Estimates, from a fitted model

For each compound: ML-estimated atomic volume Ω [Å³]; ML-estimated thermal conductivity [W/m·K]; ML-estimated hardness [GPa]; ML-estimated Debye temperature θ_D [K]; ML-estimated bulk modulus B [GPa]
Ba6LaBrO7: 22.4, 0.94, 3.68, 263, 64
europium tin germanide EuSn2Ge4: 23.1, 10.0, 2.52, 230, 58
monoclinic Cd2H10Li12S2O11 (C2/c, no. 15): 10.55, 2.48, 2.00, 414, 33.6
tetragonal Nb-Pt compound NbPt8 (I4/mmm, no. 139): 15.16, 33.1, 2.54, 262, 272
Cu2O3 (dicopper trioxide): 10.03, 13.2, 7.4, 456, 123
CsLi3S2 (C2/m): 21.3, 2.06, 1.64, 320, 27.2
K2TeCu: 34.4, 1.60, 0.61, 174, 18.4
SrCa2P2O8 (R-3m): 11.99, 2.32, 5.2, 505, 96
Ca2Sm2Ti4H2CO16: 11.51, 1.36, 6.4, 468, 121
sodium tantalum silver selenide NaTaAg2Se4: 29.3, 0.82, 1.22, 124, 16.7
Na2SiGeO5: 13.12, 2.83, 5.2, 482, 65
KP4ClO6: 17.28, 3.00, 2.86, 286, 17.0
Sr2Zn2ClBr7: 30.5, 0.54, 0.67, 167, 22.8
calcium iron nitride CaFeN: 15.09, 6.9, 6.3, 435, 91
Gd-Cr compound GdCr2: 18.13, 7.7, 3.96, 269, 82
Zn3Co2Cl2O5: 13.94, 3.17, 4.10, 328, 77